Approximate values from a learned model for materials that may not exist (not calculations):

Task: estimate the ML-r2SCAN+rVV10 result for a trigonal Ti6O(0001)/cubic CoSb3(110) stack.
Answer: interface dipole potential 0.4 eV

Task: estimate the ML-r2SCAN+rVV10 result for P-6m2 WC(10-11) on Fm-3m NaCl(100).
Answer: interface dipole potential 1.9 eV

Q: What does ML-r2SCAN+rVV10 give for Fm-3m SrF2(110) on Ia-3d Y3Al5O12(100)?
A: The interface dipole potential is -1.5 eV.

Task: estimate the ML-r2SCAN+rVV10 result for Pnma BaSi2O5(100) on P6322 SrTa4O11(11-22).
Answer: interface dipole potential -2.7 eV

Q: What does ML-r2SCAN+rVV10 give for an orthorhombic Ag3AsS4(110)/cubic MgO(100) stack, coincidence cell 2?
A: The interface dipole potential is 0.6 eV.

Task: estimate the ML-r2SCAN+rVV10 result for a cubic SrTe(100)/orthorhombic SiSe2(100) stack.
Answer: interface dipole potential 0.2 eV

Task: estimate the ML-r2SCAN+rVV10 result for P-3m1 MgBr2(0001) on P-3m1 La2O2S(01-11).
Answer: interface dipole potential -0.2 eV

Q: What does ML-r2SCAN+rVV10 give for a monoclinic MoTe2(001)/tetragonal PtS(100) stack?
A: The interface dipole potential is -0.5 eV.

Task: estimate the ML-r2SCAN+rVV10 result for a rhombohedral CaMgC2O6(10-11)/orthorhombic GeSe(100) stack.
Answer: interface dipole potential -0.2 eV

Q: What does ML-r2SCAN+rVV10 give for a cubic Na3OCl(110)/cubic GaP(111)B stack?
A: The interface dipole potential is -3.2 eV.

Q: What does ML-r2SCAN+rVV10 give for Fm-3m Rh2P(111) on I-42d CuInSe2(101)?
A: The interface dipole potential is -0.3 eV.

Task: estimate the ML-r2SCAN+rVV10 result for a cubic PbTe(100)/cubic Ca3PN(100) stack.
Answer: interface dipole potential 1.5 eV

Task: estimate the ML-r2SCAN+rVV10 result for a tetragonal TaAs(001)/tetragonal Ca4Bi2O(001) stack.
Answer: interface dipole potential 1.6 eV

Task: estimate the ML-r2SCAN+rVV10 result for R-3m NiCl2(0001) on P63/mmc AgAlO2(10-10).
Answer: interface dipole potential -0.1 eV

Task: estimate the ML-r2SCAN+rVV10 result for a hexagonal Ru(0001)/orthorhombic PtF4(110) stack.
Answer: interface dipole potential -3.2 eV

Q: What does ML-r2SCAN+rVV10 give for a cubic V(100)/monoclinic Ca3WO6(001) stack?
A: The interface dipole potential is 1.5 eV.